Estimated by a model fitted to DFT

## Bi2TeO6 (010) [Cmce]/BaMg2As2 (0001) [P-3m1] interface
surrogate r2SCAN+rVV10 results
work of separation per unit area: 1.7 J/m2

## K (111) [Im-3m]/CaCrO4 (100) [I41/amd] interface
surrogate r2SCAN+rVV10 results
remark: this method failed a lab check: work of separation
work of separation per unit area: 1 J/m2

## PdCoO2 (0001) [R-3m]/La2Pd2O5 (110) [P42/m] interface
surrogate r2SCAN+rVV10 results
remark: this method failed a lab check: work of separation
work of separation per unit area: 2.2 J/m2

## CoGa (110) [Pm-3m]/Ba2MgWO6 (111) [Fm-3m] interface
surrogate r2SCAN+rVV10 results
remark: this method failed a lab check: work of separation
work of separation per unit area: 0.8 J/m2

## Ir (111) on Ti-terminated Ti2AlC (0001) (211 MAX structure)
surrogate r2SCAN+rVV10 results
remark: this method has passed no lab check, and failed one on pairs that react
interface separation energy: 6.2 J/m2

## Ag (111) [Fm-3m]/PbTi3O7 (001) [P21/m] interface
surrogate r2SCAN+rVV10 results
remark: this method failed a lab check: work of separation
work of separation per unit area: 0.8 J/m2

## Pm-3m NbIr3(110) on Fm-3m Li2Te(111)
surrogate r2SCAN+rVV10 results
remark: this method failed a lab check: work of separation
work of separation per unit area: 2.1 J/m2

## Pm-3n Nb3Sn(110) on Pm-3m VTc(110)
surrogate r2SCAN+rVV10 results
work of separation per unit area: 5 J/m2

## Zr2Si (211) [I4/mcm]/TiAlN2 (001) [P4/mmm] [rock salt (100)] interface
surrogate r2SCAN+rVV10 results
work of separation per unit area: 2.6 J/m2

## YSi2 (103) [I41/amd]/Mg (0001) [P63/mmc] interface
surrogate r2SCAN+rVV10 results
work of separation per unit area: 1.4 J/m2

## Nb (100) [Im-3m]/Si2CN4 (100) [Aea2] interface
surrogate r2SCAN+rVV10 results
remark: this method failed a lab check: work of separation
work of separation per unit area: 2.5 J/m2

## Mn5Ge3 (10-10) [P63/mcm]/Au (111) [Fm-3m] interface
surrogate r2SCAN+rVV10 results
work of separation per unit area: 2.4 J/m2

## ZrB2 (0001) [P6/mmm]/ErMg (100) [Pm-3m] interface
surrogate r2SCAN+rVV10 results
work of separation per unit area: 4.5 J/m2

## Pb (111) [Fm-3m]/Ti2Se (010) [Pnnm] interface
surrogate r2SCAN+rVV10 results
work of separation per unit area: 1.9 J/m2

## PdCu3 (111) [Pm-3m]/La2O3 (0001) [P-3m1] interface
surrogate r2SCAN+rVV10 results
remark: this method failed a lab check: work of separation
work of separation per unit area: 1 J/m2

## P63/mmc Pt2B(0001) on Pa-3 PdAs2(111)
surrogate r2SCAN+rVV10 results
work of separation per unit area: 2.4 J/m2